orthorhombic TcP3(100) with a cubic PbTiO3(100) overlayer; ML-r2SCAN+rVV10; interfacial dipole energy: -0.7 eV
monoclinic ScTaO4(010) with a tetragonal XeIF7(110) overlayer; ML-r2SCAN+rVV10; interfacial dipole energy: 0.0 eV
Ia-3 Gd2O3(110) on Pn-3m Cu2O(110); ML-r2SCAN+rVV10; interfacial dipole energy: -1.7 eV
cubic ZnS(110) with a tetragonal MgSb2O6(001) overlayer; ML-r2SCAN+rVV10; interfacial dipole energy: -0.1 eV
P-3m1 CaI2(0001) on C2/c BiO2(100); ML-r2SCAN+rVV10; interfacial dipole energy: -0.1 eV
cubic YNiSb(110) with a hexagonal Ru(0001) overlayer; ML-r2SCAN+rVV10; interfacial dipole energy: 1.6 eV
tetragonal CuGaS2(110) with a hexagonal ZnO(10-10) overlayer; ML-r2SCAN+rVV10; interfacial dipole energy: -0.5 eV
Pnma NiSi(001) on R-3 CaPdF6(11-20); ML-r2SCAN+rVV10; interfacial dipole energy: -2.4 eV